Calculated results with some random noise added

Calculations on the La-on-Al substitution paired with one Zr atom in place of a host Al atom at nearest-neighbour distance in α-Al2O3 with approximate HSE06 yield a reaction energy gain for La_Al(0) + Zr_Al(-1) → La_Al–Zr_Al(-1) of 0.43 eV.
With approximate HSE06, we obtain for a vacant Si site immediately neighbouring one F atom in place of a host C atom in 4H-SiC in P63mc (remark: v_Si can rearrange into a lower defect) an energy gain upon F_C(0) + v_Si(-3) → F_C–v_Si(-3) of 4.47 eV.